crystal & space group & functional & F$_{vib}$(600 K) [meV per atom] \\
\hline
Ba4Sr3Cu14Ge2Te12 & Pnma & ML-r²SCAN & -226 \\
AgCoFeF$_{6}$ (silver cobalt iron fluoride) & P4$_{2}$nm & ML-r2SCAN+U & -110 \\
ClRhSe & P3m1 & ML-r2SCAN+rVV10 & -135 \\
BaO$_{4}$S & Fm$\bar{3}$m & ML-r²SCAN & -46 \\
NiMnTi2O6 & C2/c & ML-r2SCAN+U & -39 \\
RbNdTe2 & R-3m & ML-r2SCAN+rVV10 & -252 \\
ordered Sr$_{0.5}$Ca$_{1.5}$Si & Pmc2$_{1}$ & ML-r²SCAN & -160 \\
NaTaO$_{3}$ (sodium tantalum oxide) & Cmcm & ML-r²SCAN & -64 \\
Pd$_{3}$SnO$_{8}$ (palladium tin oxide) & Immm & ML-r2SCAN+U & -20 \\
Cs$_{2}$MgZnAs$_{2}$ (cesium magnesium zinc arsenide) & Ibam & ML-r2SCAN+rVV10 & -212 \\
Mn5Al & Cmmm & ML-r²SCAN & -126 \\
HfTaAl2Fe4 & P21/m & ML-r²SCAN & -110 \\
Cl$_{6}$Rb$_{2}$Si & Fm$\bar{3}$m & ML-r2SCAN+rVV10 & -166 \\
As$_{9}$NaSe$_{9}$ & P1 & ML-r2SCAN+rVV10 & -198 \\
O$_{2}$Sb & C2/m & ML-r2SCAN+rVV10 & -45 \\
BaNi(SeO$_4$)$_2$ & I$\bar{4}$m2, No. 119 & ML-r2SCAN+U & -63 \\